At the ML-r2SCAN+U level, K2Mn3V2O8(CO3) (P4bm) shows an elastic shear modulus of 35.6 GPa.
According to ML-DFT (r2SCAN), VWMo (P3m1, #156) has an elastic shear modulus of 110 GPa.
At the ML-DFT (r2SCAN) level, Y$_2$Si$_6$Ni$_4$Pt$_7$ (P$\bar{4}$m2, #115) shows an elastic shear modulus of 53 GPa.
According to ML-DFT (r2SCAN), BaCe2CoS5 (I4/mcm) has an elastic shear modulus of 35.0 GPa.